Machine-learning estimates, not calculations

| Crystal | Symmetry | Case | Method | Result |
|---|---|---|---|---|
| rutile GeO2 | P42/mnm | Mg on Ge's site next to P on O's site | ML-predicted DFT-HSE06 | association energy (isolated defects minus complex) for (Mg_Ge-P_O)^3- from Mg_Ge^2- + P_O^1- -1.12 eV |
| diamond cubic Si | Fd-3m | interstitial Cu next to interstitial Si | ML-estimated DFT-HSE06 | association energy (isolated defects minus complex) for (Cu_i-Si_i)^1- from Cu_i^0 + Si_i^1- 1.59 eV |
| zinc-blende AlAs | F-43m | aluminum-site lanthanum paired with arsenic-site nitrogen | ML-DFT-HSE06 | association energy (isolated defects minus complex) for neutral defects 0.75 eV |
| InGaZnO4 | P2/m | indium-site germanium paired with indium-site hafnium, modeled as an ordered alloy | surrogate DFT-HSE06 | association energy (isolated defects minus complex) for (Ge_In-Hf_In)^2+ from Ge_In^1+ + Hf_In^1+ -0.2 eV |
| α-SnO | P4/nmm | C on O's site next to a vacancy of Sn | surrogate DFT-HSE06 | association energy (isolated defects minus complex) for neutral defects 3.05 eV |
| 4H-SiC | - | carbon-site gallium paired with silicon-site titanium | ML-predicted DFT-HSE06 | association energy (isolated defects minus complex) for (Ga_C-Ti_Si)^1+ from Ga_C^1+ + Ti_Si^0 0.74 eV |
| ordered Hf0.5Zr0.5O2 | Pc | zirconium-site aluminum paired with a nitrogen interstitial, modeled as an ordered alloy | ML-estimated DFT-HSE06 | association energy (isolated defects minus complex) for (Al_Zr-N_i)^1+ from Al_Zr^1- + N_i^2+ 1.59 eV |
| bixbyite In2O3 | Ia-3 | S on O's site next to a vacancy of O | ML-predicted DFT-HSE06 | association energy (isolated defects minus complex) for (S_O-V_O)^4+ from S_O^2+ + V_O^2+ -0.64 eV |
| cubic diamond (C) | - | substitutional indium atom paired with a substitutional potassium atom | surrogate DFT-HSE06 | association energy (isolated defects minus complex) for EF at the VBM 5.42 eV |
| θ-Al2O3 | - | aluminum-site indium paired with aluminum-site scandium | ML-predicted DFT-HSE06 | association energy (isolated defects minus complex) for (In_Al-Sc_Al)^1+ from In_Al^1+ + Sc_Al^0 0.08 eV |
| wurtzite AlN | - | aluminum-site germanium paired with aluminum-site strontium | estimated DFT-HSE06 | association energy (isolated defects minus complex) for (Ge_Al-Sr_Al)^1+ from Ge_Al^1+ + Sr_Al^0 0.27 eV |
| zinc-blende CdTe | F-43m | Ge on Cd's site next to interstitial C | ML-estimated DFT-HSE06 | association energy (isolated defects minus complex) for EF at the CBM 0.82 eV |
| ZB GaAs | - | gallium-site niobium paired with gallium-site tungsten | ML-DFT-HSE06 | association energy (isolated defects minus complex) for EF at midgap 0.23 eV |
| monoclinic HfO2 | P2_1/c | hafnium-site yttrium paired with a potassium interstitial | ML-predicted DFT-HSE06 | association energy (isolated defects minus complex) for (Y_Hf-K_i)^0 from Y_Hf^1- + K_i^1+ 0.35 eV |
| diamond-cubic Ge | Fd-3m | substitutional phosphorus atom paired with a substitutional zinc atom | ML-predicted DFT-HSE06 | association energy (isolated defects minus complex) for EF at the VBM 0.9 eV |
| β-Ga2O3 | - | gallium-site carbon paired with a copper interstitial | estimated DFT-HSE06 | association energy (isolated defects minus complex) for (C_Ga-Cu_i)^0 from C_Ga^1+ + Cu_i^1- 2.48 eV |
| 2H-MoS2 | P63/mmc | Ge on Mo's site next to interstitial F | surrogate DFT-HSE06 | association energy (isolated defects minus complex) for EF at midgap -0.23 eV |
| alpha-BeO | - | beryllium-site phosphorus paired with a beryllium vacancy | ML-predicted DFT-HSE06 | association energy (isolated defects minus complex) for EF at the CBM -2.03 eV |
| wurtzite GaN | P6_3mc | gallium-site silver paired with gallium-site tungsten | estimated DFT-HSE06 | association energy (isolated defects minus complex) for EF at the CBM 0.89 eV |
| monoclinic ZrO2 | P2_1/c | oxygen-site nitrogen paired with a nickel interstitial | surrogate DFT-HSE06 | association energy (isolated defects minus complex) for (N_O-Ni_i)^6+ from N_O^4+ + Ni_i^2+ -1.04 eV |
| anatase TiO2 | I4_1/amd | titanium-site antimony paired with a chlorine interstitial | ML-DFT-HSE06 | association energy (isolated defects minus complex) for (Sb_Ti-Cl_i)^1+ from Sb_Ti^1+ + Cl_i^0 -0.03 eV |
| h-BN | P63/mmc | Ag on B's site next to interstitial H | estimated DFT-HSE06 | association energy (isolated defects minus complex) for (Ag_B-H_i)^1+ from Ag_B^0 + H_i^1+ 2.03 eV |
| alpha-quartz SiO2 | P3_221 | silicon-site gallium paired with silicon-site scandium | estimated DFT-HSE06 | association energy (isolated defects minus complex) for EF at midgap -1.21 eV |
| CaF2 | Fm-3m | calcium-site sodium paired with calcium-site silicon | ML-DFT-HSE06 | association energy (isolated defects minus complex) for (Na_Ca-Si_Ca)^2+ from Na_Ca^0 + Si_Ca^2+ 0.61 eV |
| zinc-blende Si0.5Ge0.5 | - | germanium-site nitrogen paired with a hydrogen interstitial, modeled as an ordered alloy | ML-DFT-HSE06 | association energy (isolated defects minus complex) for neutral defects 2.28 eV |
| zircon (ZrSiO4) | - | carbon interstitial paired with a nitrogen interstitial | ML-predicted DFT-HSE06 | association energy (isolated defects minus complex) for (C_i-N_i)^2- from C_i^1- + N_i^1- 1.3 eV |
| β-Si3N4 | - | silicon-site lanthanum paired with nitrogen-site sulfur | surrogate DFT-HSE06 | association energy (isolated defects minus complex) for EF at the CBM -0.29 eV |
| cubic Y2O3 | Ia-3 | oxygen-on-yttrium antisite paired with yttrium-site tungsten | surrogate DFT-HSE06 | association energy (isolated defects minus complex) for (O_Y-W_Y)^4- from O_Y^4- + W_Y^0 1.89 eV |
| ceria (CeO2) | Fm-3m | oxygen-site carbon paired with a nitrogen interstitial | estimated DFT-HSE06 | association energy (isolated defects minus complex) for (C_O-N_i)^7+ from C_O^6+ + N_i^1+ 0.06 eV |
| tetragonal rutile SnO2 | - | oxygen-site fluorine paired with tin-site magnesium | surrogate DFT-HSE06 | association energy (isolated defects minus complex) for (F_O-Mg_Sn)^1+ from F_O^1+ + Mg_Sn^0 0.86 eV |
| tungstenite (WS2) | P6_3/mmc | tungsten-site calcium paired with tungsten-site scandium | surrogate DFT-HSE06 | association energy (isolated defects minus complex) for (Ca_W-Sc_W)^1- from Ca_W^0 + Sc_W^1- 0.81 eV |
| zinc-blende ZnS | F-43m | sulfur-site chlorine paired with zinc-site yttrium | ML-predicted DFT-HSE06 | association energy (isolated defects minus complex) for neutral defects 1.12 eV |